ML-HSE06+SOC gives In0.1875Ga0.8125N/In0.1875Al0.5Ga0.3125N on AlN(10−10) (remark: this method failed a lab check) a conduction-band edge of In$_{0.1875}$Al$_{0.5}$Ga$_{0.3125}$N above that of In$_{0.1875}$Ga$_{0.8125}$N of 0.50 eV. ML-HSE06+SOC gives the AlAsP (12.5% P)/Al$_{0.5}$Ga$_{0.5}$As$_{0.4375}$Sb$_{0.5625}$ heterojunction on a (001) ZnTe substrate (remark: this method failed a lab check) a conduction-band edge of Al$_{0.5}$Ga$_{0.5}$As$_{0.4375}$Sb$_{0.5625}$ above that of AlAs$_{0.875}$P$_{0.125}$ of 0.38 eV.